ML estimates for materials that may not exist:

According to ML-r2SCAN, monoclinic FrInW₂O₈ (P2₁/c) has a below-gap reflectance of 0.098. According to ML-r2SCAN, V_Sc× in trigonal Sc₂ZrN₃ (P-3m1) (Sc-rich regime) has an unrelaxed defect formation energy of 6.2 eV. According to ML-r2SCAN, Ni4GaSi (Cmcm) has a ⟨ε2^inter⟩ (800–2500 nm) of 44.9. At the ML-r2SCAN level, orthorhombic ZrAu₂Ag (Pmmn) shows an atomisation energy per atom of 4.27 eV atom⁻¹.